SrSnO3 in Pnma, La on Sr's site, in the growth that favours it most; ML-r2SCAN with HSE06 band edges (remark: further charges may be stable); formation energy with Fermi level in mid gap: -1.36 eV
AgMg2GaSe4 in I-42m, Se vacancy, in the growth that favours it most; ML-r2SCAN with HSE06 band edges (remark: further charges may be stable); formation energy with Fermi level in mid gap: 2.64 eV
monoclinic BaCa2Ga2LiMnS8 in #4, vanadium atom occupying a lithium lattice site, at the allowed chemical potentials that minimize its formation energy; ML-r2SCAN with HSE06 band edges (remark: further charges may be stable); formation energy with Fermi level in mid gap: 0.56 eV
hexagonal TeZn in #186, oxygen atom occupying a tellurium lattice site (OTe), at the allowed chemical potentials that minimize its formation energy; ML-r2SCAN+rVV10 with HSE06 band edges (remark: further charges may be stable); formation energy with Fermi level in mid gap: 1.65 eV
orthorhombic Au2CdGeS4 in #33, phosphorus atom occupying a sulfur lattice site (PS); an ML model of the study of a defect (r2SCAN, against HSE06's band edges) (remark: further charges may be stable); defect's formation energy in mid-gap, under the growth that favours it: 1.47 eV
AgCd2InSe4 in I-42m, Dy on Cd's site, in the growth that favours it most; ML-r2SCAN+rVV10 with HSE06 band edges (remark: further charges may be stable); formation energy with Fermi level in mid gap: 1.00 eV
InGaAl8Bi2Sb8 in P3m1, Y on In's site, in the growth that favours it most; ML-r2SCAN with HSE06 band edges (remark: further charges may be stable); formation energy with Fermi level in mid gap: 1.67 eV
orthorhombic BiCa2O6V in #36, sulfur atom occupying an oxygen lattice site (S_O), at the allowed chemical potentials that minimize its formation energy; ML-r2SCAN with HSE06 band edges (remark: further charges may be stable); formation energy with Fermi level in mid gap: 1.93 eV
Sr2Si in Pnma, In on Si's site, in the growth that favours it most; ML-r2SCAN with HSE06 band edges (remark: further charges may be stable); formation energy with Fermi level in mid gap: 0.45 eV
NaCl-type ORa, lithium interstitial (Li_i); an ML model of the study of a defect (r2SCAN, against HSE06's band edges) (remark: further charges may be stable); defect's formation energy in mid-gap, under the growth that favours it: 0.02 eV
tetragonal FNa5O16Pr4Si4 in #82, zirconium atom occupying a praseodymium lattice site (ZrPr), at the allowed chemical potentials that minimize its formation energy; ML-r2SCAN with HSE06 band edges (remark: further charges may be stable); formation energy with Fermi level in mid gap: -0.31 eV
orthorhombic InMnS3Y in #63, platinum atom occupying a sulfur lattice site (PtS); an ML model of the study of a defect (r2SCAN, against HSE06's band edges) (remark: further charges may be stable); defect's formation energy in mid-gap, under the growth that favours it: 2.26 eV
tetragonal La2O4Ra in #81, zirconium atom occupying a lanthanum lattice site (ZrLa), at the allowed chemical potentials that minimize its formation energy; ML-r2SCAN with HSE06 band edges (remark: further charges may be stable); formation energy with Fermi level in mid gap: -0.35 eV
rhombohedral BN3Zn3 in #148, nickel interstitial (Ni_i), at the allowed chemical potentials that minimize its formation energy; ML-r2SCAN with HSE06 band edges (remark: further charges may be stable); formation energy with Fermi level in mid gap: 2.13 eV
hexagonal SSeW in #187, iodine atom occupying a sulfur lattice site (IS), at the allowed chemical potentials that minimize its formation energy; ML-r2SCAN+rVV10 with HSE06 band edges (remark: further charges may be stable); formation energy with Fermi level in mid gap: 2.19 eV
orthorhombic AgBaO9P3 in #19, calcium atom occupying a barium lattice site (CaBa), at the allowed chemical potentials that minimize its formation energy; ML-r2SCAN with HSE06 band edges (remark: further charges may be stable); formation energy with Fermi level in mid gap: 0.70 eV
GaAlF6 in R-3, I on F's site, in the growth that favours it most; ML-r2SCAN with HSE06 band edges (remark: further charges may be stable); formation energy with Fermi level in mid gap: 2.74 eV
chalcopyrite Sb2SiZn, antimony self-interstitial (Sb_i), at the allowed chemical potentials that minimize its formation energy; ML-r2SCAN with HSE06 band edges (remark: further charges may be stable); formation energy with Fermi level in mid gap: 3.18 eV
monoclinic CsOH·3H2O in #14, nitrogen atom occupying an oxygen lattice site (NO), at the allowed chemical potentials that minimize its formation energy; ML-r2SCAN+rVV10 with HSE06 band edges (remark: further charges may be stable); formation energy with Fermi level in mid gap: 2.58 eV
tetragonal MgP2Si in #115, silicon self-interstitial (Si_i), at the allowed chemical potentials that minimize its formation energy; ML-r2SCAN with HSE06 band edges (remark: further charges may be stable); formation energy with Fermi level in mid gap: 2.58 eV
orthorhombic HfO4Zr in #65, sulfur atom occupying an oxygen lattice site (SO), at the allowed chemical potentials that minimize its formation energy; ML-r2SCAN with HSE06 band edges (remark: further charges may be stable); formation energy with Fermi level in mid gap: 1.83 eV
tetragonal F8Fr3Nb in #121, praseodymium atom occupying a niobium lattice site (PrNb), at the allowed chemical potentials that minimize its formation energy; ML-r2SCAN with HSE06 band edges (remark: further charges may be stable); formation energy with Fermi level in mid gap: 0.28 eV
tetragonal O4TiZn2 in #95, silicon atom occupying a titanium lattice site (SiTi); an ML model of the study of a defect (r2SCAN, against HSE06's band edges) (remark: further charges may be stable); defect's formation energy in mid-gap, under the growth that favours it: 0.72 eV
AlN in F-43m, O on N's site, in the growth that favours it most; ML-r2SCAN with HSE06 band edges (remark: further charges may be stable); formation energy with Fermi level in mid gap: -0.80 eV
triclinic Al2Na2STe3 in #1, magnesium atom occupying an aluminum lattice site (MgAl), at the allowed chemical potentials that minimize its formation energy; ML-r2SCAN+rVV10 with HSE06 band edges (remark: further charges may be stable); formation energy with Fermi level in mid gap: 0.49 eV
orthorhombic Ag2GeTeO2 in Imm2, orthorhombic, Tb on the Ag site; an ML model of the study of a defect (r2SCAN, against HSE06's band edges) (remark: further charges may be stable); defect's formation energy in mid-gap, under the growth that favours it: 2.67 eV
monoclinic Ca2O4Ti in #14, phosphorus atom occupying a titanium lattice site (PTi), at the allowed chemical potentials that minimize its formation energy; ML-r2SCAN with HSE06 band edges (remark: further charges may be stable); formation energy with Fermi level in mid gap: -0.95 eV
tetragonal CuGaSe2 in #122, nitrogen atom occupying a selenium lattice site (NSe), at the allowed chemical potentials that minimize its formation energy; ML-r2SCAN with HSE06 band edges (remark: further charges may be stable); formation energy with Fermi level in mid gap: 1.86 eV
orthorhombic CuInSTe in #24, antisite sulfur on the copper sublattice (SCu), at the allowed chemical potentials that minimize its formation energy; ML-r2SCAN+rVV10 with HSE06 band edges (remark: further charges may be stable); formation energy with Fermi level in mid gap: 1.95 eV
rhombohedral GeO3Zn in #161, nitrogen atom occupying an oxygen lattice site (NO), at the allowed chemical potentials that minimize its formation energy; ML-r2SCAN with HSE06 band edges (remark: further charges may be stable); formation energy with Fermi level in mid gap: 2.75 eV
tetragonal LaNbO4 in #141, ruthenium atom occupying a niobium lattice site (RuNb); an ML model of the study of a defect (r2SCAN, against HSE06's band edges) (remark: further charges may be stable); defect's formation energy in mid-gap, under the growth that favours it: 0.91 eV
ZnBeSi2N4 in I-4, Ni on Zn's site, in the growth that favours it most; ML-r2SCAN with HSE06 band edges (remark: further charges may be stable); formation energy with Fermi level in mid gap: 1.75 eV